Machine-learning estimates, not calculations

At the ML-r²SCAN+rVV10 level, PdTe2(0001) [P-3m1] covered by TaTe2(20-1) [C2/m] shows an interfacial work of separation of 0.39 J/m^2.
According to ML-r²SCAN+rVV10, P63/mmc Pt2B(10-10) on P63/mmc MgMoN2(10-10) (remark: this method failed a lab check: work of separation) has an interfacial work of separation of 2.5 J/m^2.
At the ML-r²SCAN+rVV10 level, Fd-3m Si(100) on Fm-3m Li2S(110) shows an interfacial work of separation of 1.06 J/m^2.
At the ML-r²SCAN+rVV10 level, Cmcm YGe3(010) on P4/nmm HfSiS(001) shows an interfacial work of separation of 1.51 J/m^2.
At the ML-r²SCAN+rVV10 level, Tm(0001) [P6_3/mmc] covered by HfTe3(001) [P2_1/m] shows an interfacial work of separation of 2.14 J/m^2.
According to ML-r²SCAN+rVV10, BN(0001) [P6_3/mmc] covered by YPt3(111) [Pm-3m] (remark: this method failed a lab check: work of separation) has an interfacial work of separation of 0.53 J/m^2.
According to ML-r²SCAN+rVV10, CoPt(001) [P4/mmm] covered by PdAs2(100) [Pa-3] has an interfacial work of separation of 3.05 J/m^2.
At the ML-r²SCAN+rVV10 level, P213 PdGa(110) on F-43m InAs(110) (remark: this method failed a lab check: work of separation) shows an interfacial work of separation of 1.52 J/m^2.
According to ML-r²SCAN+rVV10, Ti2InN(0001) [P6_3/mmc] covered by W(111) [Pm-3n] has an interfacial work of separation of 5.13 J/m^2.
At the ML-r²SCAN+rVV10 level, PtAs2(110) [Pa-3] covered by RuAs2(010) [Pnnm] shows an interfacial work of separation of 1.56 J/m^2.
At the ML-r²SCAN+rVV10 level, MgSe2(110) [Pa-3] covered by TaB2(10-12) [P6/mmm] (remark: this method failed a lab check: work of separation) shows an interfacial work of separation of 2.97 J/m^2.
At the ML-r²SCAN+rVV10 level, Fm-3m Cu(100) on I4/mmm Sr4As2O(101) (remark: this method failed a lab check: work of separation) shows an interfacial work of separation of 1.34 J/m^2.
According to ML-r²SCAN+rVV10, Pmmn RuB2(100) on R-3c GaF3(01-12) (remark: this method failed a lab check: work of separation) has an interfacial work of separation of 1.03 J/m^2.
According to ML-r²SCAN+rVV10, Pnma NiGe(101) on P4/mbm YB4(100) has an interfacial work of separation of 2.79 J/m^2.
According to ML-r²SCAN+rVV10, GaN(10-10) [P6_3mc] covered by ZrH2(112) [I4/mmm] (remark: this method failed a lab check: work of separation) has an interfacial work of separation of 3.02 J/m^2.
According to ML-r²SCAN+rVV10, SiC2N4(100) [Pn-3m] covered by V(100) [Im-3m] (remark: this method failed a lab check: work of separation) has an interfacial work of separation of 2.9 J/m^2.